Machine-learning estimates, not calculations

zinc-blende ZnS (F-43m), F on S's site next to Ta on Zn's site by ML-HSE (remark: shallow levels aren't counted) => double acceptor level (−/2−) above E_v 3.26 eV
zinc blende Si0.5Ge0.5, Mg_{Si}-B_{Ge} pair, ordered mixed crystal by ML-estimated HSE => binding energy of the complex for E_F at the CBM (positive = bound) -0.54 eV
3C-GaP, Fe_{i}-In_{Ga} pair by estimated HSE (remark: shallow levels aren't counted) => donor level (+/0) above E_v 1.13 eV
h-BN (P63/mmc), Ag on B's site next to Re on B's site by surrogate HSE (remark: shallow levels aren't counted) => donor level (+/0) below E_c 4.08 eV
wurtzite ZnO, Nb_{Zn}-As_{O} pair by ML-HSE (remark: shallow levels aren't counted) => triple donor level (3+/2+) above E_v 0.3 eV
cuprite Cu2O, Lu_{Cu}-Lu_{Cu} pair by estimated HSE => binding energy of the complex for Lu_{Cu}[0] + Lu_{Cu}[+] → (Lu_{Cu}-Lu_{Cu})[+] (positive = bound) 0.56 eV
α-quartz SiO2 (P3221), interstitial Cu next to interstitial F by ML-predicted HSE (remark: shallow levels aren't counted) => donor level (+/0) below E_c 5.25 eV
alpha-quartz GeO2, Mn_{i}-I_{O} pair by estimated HSE => binding energy of the complex for I_{O}[0] + Mn_{i}[0] → (I_{O}-Mn_{i})[0] (positive = bound) 1.09 eV
hexagonal La2O3, Si_{La}-Al_{La} pair by ML-estimated HSE => binding energy of the complex for Al_{La}[+] + Si_{La}[+] → (Al_{La}-Si_{La})[2+] (positive = bound) 0.28 eV
2H-MoS2 (P6_3/mmc, #194), Cu_{i}-Sn_{Mo} pair by surrogate HSE => binding energy of the complex for neutral defects (positive = bound) 1.56 eV
2H-WSe2 (P6_3/mmc, #194), F_{i}-Ti_{W} pair by ML-estimated HSE => binding energy of the complex for Ti_{W}[2−] + F_{i}[−] → (Ti_{W}-F_{i})[3−] (positive = bound) -0.66 eV
bixbyite In2O3 (Ia-3, #206), Br_{O}-Al_{In} pair by ML-estimated HSE (remark: shallow levels aren't counted) => transition level (3+/+) below E_c 2.11 eV
diamond-cubic Ge (Fd-3m), As on Ge's site next to Mg on Ge's site by ML-HSE => binding energy of the complex for E_F at the VBM (positive = bound) 1.02 eV
InP (F-43m, #216), Ru_{i} diffusion, zinc-blende, charge state +4 by surrogate r²SCAN => migration barrier 1.89 eV
cubic Y2O3 (Ia-3, #206), La_{Y}-C_{O} pair by surrogate HSE => binding energy of the complex for C_{O}[4+] + La_{Y}[0] → (C_{O}-La_{Y})[4+] (positive = bound) 0.27 eV
HfO2 (Pca21), Fe on Hf's site next to Sr on Hf's site by ML-HSE (remark: shallow levels aren't counted) => double acceptor level (−/2−) above E_v 1.46 eV